compound & space group & theory & remark & maximum zone-center phonon frequency (no LO-TO splitting) [cm^-1] \\
\hline
Au$_3$Sb$_4$Sr$_3$ & P222 & ML-r2SCAN & without LO-TO splitting & 164 \\
AlB$_{23}$Si$_5$ & P1 & ML-r2SCAN & without LO-TO splitting & 1047 \\
ordered Ba$_{0.2}$Ca$_{0.8}$Te & C2/m & ML-r²SCAN+rVV10 & without LO-TO splitting & 199 \\
BaMn$_2$O$_5$ & Cm & ML-HSE06 & without LO-TO splitting & 745 \\
scandium pyrogermanate & C2/m & ML-HSE06 & without LO-TO splitting & 990 \\
MnNOZn & Pca2$_1$ & ML-r²SCAN+U & without LO-TO splitting & 692 \\
BaSc2S4 & Pnma & ML-r²SCAN+rVV10 & without LO-TO splitting & 373 \\
B$_2$Se$_6$Sr & Cmc2$_1$ & ML-r²SCAN+rVV10 & without LO-TO splitting & 689 \\
RhV & Pm$\bar{3}$m & ML-r2SCAN & without LO-TO splitting & 176 \\
Bi$_8$IrO$_{28}$Si$_7$ & P1 & ML-r2SCAN & without LO-TO splitting & 1067 \\
AgF$_6$PSe$_3$ & C2/m & ML-r²SCAN+rVV10 & without LO-TO splitting & 850 \\
K2MgSnTeSeS2 & Cc & ML-r²SCANh & without LO-TO splitting & 376 \\
Mg$_3$S$_2$Se & Cc & ML-r²SCAN+rVV10 & without LO-TO splitting & 356 \\
PbZrO4 & I41md & ML-r2SCAN & without LO-TO splitting & 711 \\
IrLa$_2$O$_6$Rh & C2/m & ML-r2SCAN & without LO-TO splitting & 627 \\
Br$_2$F$_7$IMn$_2$Ni$_3$ & R3 & ML-r²SCAN+U & without LO-TO splitting & 434 \\
Cl$_6$Ga$_2$Hg$_3$Li$_2$S$_2$ & P$\bar{1}$ & ML-HSEsol & without LO-TO splitting & 451 \\
Cd$_2$Se$_3$Zn & Cc & ML-r2SCAN & without LO-TO splitting & 213 \\
YMnF$_{5}$ & C2/c & ML-r²SCAN+U & without LO-TO splitting & 532 \\
CaSO3·2H2O & P212121 & ML-r2SCAN & without LO-TO splitting & 3699 \\
MnSi2GeAu2 & P-3 & ML-r2SCAN & without LO-TO splitting & 358 \\
PPdTm & P6$_3$/mmc & ML-r2SCAN & without LO-TO splitting & 314 \\
Mo$_6$Se$_8$Th & R$\bar{3}$ & ML-r²SCAN+rVV10 & without LO-TO splitting & 319 \\
Bi$_2$GaSnTe$_6$ & Cm & ML-r²SCAN+rVV10 & without LO-TO splitting & 190 \\